Within ML-r²SCAN, Na₄Y₈Te₉S₃ (No. 12) is found to have an E_form of -1.73 eV atom⁻¹.

Within ML-r2SCAN+rVV10, Rb₂ZnP₂Se₆ (No. 83) is found to have an E_form of -0.72 eV atom⁻¹.

Within ML-r²SCAN, BaTcF₆ (No. 12) is found to have an E_form of -3.22 eV atom⁻¹.

Within ML-HSE, BeNb₂SbO₇F (No. 4) is found to have an E_form of -2.50 eV atom⁻¹.

Within ML-r2SCAN+rVV10, KScSeTe (R3m) is found to have an E_form of -1.67 eV atom⁻¹.

Sc2RhCu (P4/mmm) was studied in ML-r²SCAN, where its E_form equals -0.66 eV atom⁻¹.

Within ML-r2SCAN+rVV10, RbNaThCl₆ (No. 163) is found to have an E_form of -2.43 eV atom⁻¹.

SnTeS₄ (No. 140) was studied in ML-r2SCAN+rVV10, where its E_form equals -0.11 eV atom⁻¹.

Within ML-r²SCAN, K₂Cd₂S₄O₁₅ (No. 1) is found to have an E_form of -1.69 eV atom⁻¹.

BaSr₂CaOSeS₄ (No. 1) was studied in ML-r2SCAN+rVV10, where its E_form equals -2.10 eV atom⁻¹.

Within ML-r²SCAN, ScVMoW (No. 99) is found to have an E_form of 0.06 eV atom⁻¹.

Within ML-r²SCAN, ZnMnFeBe (P-3m1) is found to have an E_form of -0.03 eV atom⁻¹.